Neural-network predictions (not calculations).

formula  space group  functional  effective mass of electrons [m0]
Ba₃Cd₂O₅  C2/m, No. 12  ML-r2SCAN  0.39
CsAsTeS₆  P312, No. 149  ML-r2SCAN  0.82